Rough figures, taken from calculations and perturbed at random

{"compound": "monoclinic ZrO2", "system": "La at a site normally held by Zr and a vacancy left by a missing O atom side by side", "method": "approximate HSE06", "neutral-state association energy [eV]": 3.46}
{"compound": "wurtzite GaN", "system": "As-on-N substitution in the first coordination shell of a single Ga interstitial", "method": "approximate HSE06", "binding energy (positive if they attract) (As_N(0) + Ga_i(+3) → As_N–Ga_i(+3)) [eV]": 0.89}